Machine-learning estimates, not calculations

crystal & method & work of separation (WoS) [J m⁻²] \\
\hline
P63/mmc Be(10-10) on P4/mmm MnPt(110) & estimated r²SCAN+rVV10 & 3.88 \\
P-3m1 PdTe2(0001) on Pm-3m RuAl(110) & estimated r²SCAN+rVV10 & 2.05 \\